Surrogate-model predictions for known or invented materials (not calculations)

| Crystal | Symmetry | System | Functional | Result |
|---|---|---|---|---|
| BaSb2Se4 | Cc | - | ML-r2SCAN+rVV10 | B_0 23.8 GPa |
| NaAg2PSe3O | Cmc21 | - | ML-r2SCAN | predicted bandgap 1.16 eV |
| tetragonal Bi4CdO24Sr5Ta4 | P-42_1m | strontium vacancy migration, ion charge: 2, path: the easiest | ML-HSE06 on a learned potential's paths | activation barrier for hopping 2.43 eV |
| TiN(001) on BiOCl(001) (matlockite structure) | - | - | ML-r2SCAN+rVV10 with HSE06 band edges | electron barrier height -0.43 eV |